Approximate values from a learned model (not simulated directly)

Pd6Au5Sc (Cmmm) was studied in ML-r2SCAN, where its ρ × λ (best axis) equals 14.0 ×10⁻¹⁶ Ω m².
Within ML-r2SCAN, Y₃HgN (Cmcm, orthorhombic) is found to have a ρ × λ (best axis) of 19.6 ×10⁻¹⁶ Ω m².
TaNbW (C2/m, monoclinic) was studied in ML-r2SCAN, where its ρ × λ (best axis) equals 5.58 ×10⁻¹⁶ Ω m².
Within ML-r2SCAN, Ba2Y5Ge5Pd3 (Pnma) is found to have a ρ × λ (best axis) of 35.8 ×10⁻¹⁶ Ω m².
Within ML-r2SCAN, Sc₂ZrPt₃ (Cmmm, orthorhombic) is found to have a ρ × λ (best axis) of 7.5 ×10⁻¹⁶ Ω m².
Ca₃Pd₂Cu₇ (R3̄m, rhombohedral) was studied in ML-r2SCAN, where its ρ × λ (best axis) equals 13.2 ×10⁻¹⁶ Ω m².
Hf4Zr2Mn15Cr9N9 (P21/m) was studied in ML-r2SCAN, where its ρ × λ (best axis) equals 25.6 ×10⁻¹⁶ Ω m².
Within ML-r2SCAN, Ba2Cu3ZnGe4 (P-4m2) is found to have a ρ × λ (best axis) of 12.5 ×10⁻¹⁶ Ω m².